Q: What does ML-HSE06 hybrid DFT give for a-Sb–Se (28 at.% Sb and 72 at.% Se) (remark: a learned potential made the glass)?
A: The estimated Eg (without band tails) is 1.38 eV.

Q: What does ML-r2SCAN meta-GGA give for ScTi2W2MoC6 (P6_3/mmc, no. 194)?
A: The bulk elastic modulus is 307 GPa.

Task: estimate the ML-r2SCAN+rVV10 result for Ba6ZrTi3S12 (C2/m, no. 12).
Answer: estimated energy gap 0.00 eV

Q: What does ML-r2SCAN+rVV10 give for monolayer SnSe2 on Ir(111)?
A: The unrelaxed W_sep is 2.80 J m-2.

Task: estimate the ML-r2SCAN+rVV10, without spin-orbit coupling, averaged at 300 K, over all directions result for Li2Ga2GeBi2Se5 (Pc).
Answer: ⟨mh*⟩ 0.56 mₑ

Q: What does ML-HSE06 with spin–orbit coupling give for the In0.0625Ga0.9375As0.75P0.25/GaSb0.1875As0.8125 heterojunction, pseudomorphic on GaAs(001) (remark: this method failed a lab check)?
A: The conduction band offset ΔEc (positive if lower in In0.0625Ga0.9375As0.75P0.25) is -0.06 eV.

Q: What does ML-r2SCAN meta-GGA give for the (102) surface of Ho2NiIn (P4/mmm)?
A: The ΔE_S* (r2SCAN) is -3.19 eV.

Task: estimate the ML-r2SCAN meta-GGA result for SrMgO2 (Pmc2_1, no. 26).
Answer: bulk elastic modulus 91 GPa

Q: What does ML-r2SCAN with HSE06 band edges give for a substitutional chromium impurity at the gallium site in Ga2O3 (C2/m, no. 12) (defect formation energy minimized over growth conditions) (remark: further charges may be stable)?
A: The defect formation energy at mid-gap is -0.02 eV.

Task: estimate the ML-r2SCAN meta-GGA result for the (001) surface of monoclinic CaGa2O4 (from the bulk band edges).
Answer: E_vac − E_VBM 7.15 eV

Q: What does ML-r2SCAN+rVV10 give for amorphous Cu42Al35Zr23 oxide (remark: a learned potential made the glass)?
A: The E is 116 GPa.

Task: estimate the ML-r2SCAN meta-GGA result for the (111) surface of Sr2Sn (Fm-3m, no. 225).
Answer: E_vac − E_VBM 2.65 eV

Task: estimate the ML-r2SCAN+rVV10 with HSE06 band edges result for Fm-3m Au(110) on P213 FeSi(100) (remark: this method failed a lab check).
Answer: electron injection barrier 0.77 eV

Q: What does an ML model of a dielectric-dependent hybrid with spin–orbit coupling give for the β-AlGa0.5In0.5O3/β-Ga1.5Al0.5O3 heterojunction, pseudomorphic on β-Al1.25In0.25Ga0.5O3(001) (remark: this method failed a lab check)?
A: The conduction band offset ΔEc (positive if lower in β-AlIn0.5Ga0.5O3) is 0.32 eV.

Task: estimate the ML-r2SCAN meta-GGA result for amorphous Si43B31K26 oxide (remark: a learned potential made the glass).
Answer: low-frequency dielectric constant 5.14

Task: estimate the ML-r2SCAN+rVV10 result for amorphous Hf55Pt45 oxynitride with 32% N (remark: a learned potential made the glass).
Answer: E 136 GPa